{"compound": "CeHo3Al12Zn4", "space_group": "I41md", "method": "ML-DFT (r2SCAN)", "ΔHf [eV atom⁻¹]": -0.40}